| Compound | Theory | Remark | Ec − EF at the interface [eV] |
|---|---|---|---|
| ScS(100) on a LaCuOSe(102) substrate | ML-r2SCAN+rVV10 with HSE06 band edges | this method failed a lab check | 0.77 |
| Pm-3m TmMg(110) on Pnma MoO3(100) | ML-r2SCAN+rVV10 with HSE06 band edges | this method failed a lab check; 4f levels left out | 0.17 |
| Cr2AlC(0001) on a SrN6(001) substrate, lattice match 4 | ML-r2SCAN+rVV10 with HSE06 band edges | this method failed a lab check | 1.89 |
| Fm-3m Cu(110) on Fm-3m CaF2(111) | ML-r2SCAN+rVV10 with HSE06 band edges | this method failed a lab check | 3.28 |
| NdSe(100) on an Ag3PO4(100) substrate, lattice match 4 | ML-r2SCAN+rVV10 with HSE06 band edges | this method failed a lab check; 4f levels left out | 0.18 |
| Au(110) on an AlN(11-20) substrate | ML-r2SCAN+rVV10 with HSE06 band edges | this method failed a lab check | 3.17 |
| TaB2(0001) on a rhombohedral BaTiO3(11-20) substrate | ML-r2SCAN+rVV10 with HSE06 band edges | this method failed a lab check | 0.24 |
| HfRu(110) on a Ge2ON2(100) substrate | ML-r2SCAN+rVV10 with HSE06 band edges | this method failed a lab check | 1.54 |
| CuSe2(010) on a hexagonal MoS2(0001) substrate | ML-r2SCAN+rVV10 with HSE06 band edges | this method failed a lab check | 0.91 |
| Pt2Te3(0001) on a KAlF4(102) substrate | ML-r2SCAN+rVV10 with HSE06 band edges | this method failed a lab check | 3.75 |
| Cmcm LaRh(001) on R-3 Y6WO12(10-11) | ML-r2SCAN+rVV10 with HSE06 band edges | this method failed a lab check | 0.39 |
| Zr3O(0001) on a Ba5Nb4O15(0001) substrate | ML-r2SCAN+rVV10 with HSE06 band edges | this method failed a lab check | 0.36 |
| P63/mmc Ta3AlC2(0001) on Cmce KO(010) | ML-r2SCAN+rVV10 with HSE06 band edges | this method failed a lab check | 2.62 |
| R-3m PtTe(0001) on F-43m BAs(111)B, fit 2 | ML-r2SCAN+rVV10 with HSE06 band edges | this method failed a lab check | 1.46 |
| PdSi(111) on an AlN(11-20) substrate, lattice match 2 | ML-r2SCAN+rVV10 with HSE06 band edges | this method failed a lab check | 2.71 |
| NbTe4(100) on a Ca2SnO4(010) substrate | ML-r2SCAN+rVV10 with HSE06 band edges | this method failed a lab check | 1.50 |
| TaN(10-11) [P-62m] on an AlGaN2(100) [wurtzite (11-20)] substrate | ML-r2SCAN+rVV10 with HSE06 band edges | this method failed a lab check | 1.62 |
| PdTe(10-10) on a WS2(0001) substrate | ML-r2SCAN+rVV10 with HSE06 band edges | this method failed a lab check | 1.00 |
| Au(100) on a trigonal La2O3(0001) substrate | ML-r2SCAN+rVV10 with HSE06 band edges | this method failed a lab check | 3.02 |
| Fm-3m Rh2P(110) on F-43m GaAs(100), fit 2 | ML-r2SCAN+rVV10 with HSE06 band edges | this method failed a lab check | 0.92 |
| P21/m ZrTe3(10-1) on Pnma SrCO3(100) | ML-r2SCAN+rVV10 with HSE06 band edges | this method failed a lab check | 3.53 |
| ZrC(100) on an AlF3(11-20) substrate | ML-r2SCAN+rVV10 with HSE06 band edges | this method failed a lab check | 2.19 |
| Zn(0001) on a cubic GeTe(100) substrate | ML-r2SCAN+rVV10 with HSE06 band edges | this method failed a lab check | 0.23 |
| In(101) on a RbLaS2(10-14) substrate | ML-r2SCAN+rVV10 with HSE06 band edges | this method failed a lab check | 0.96 |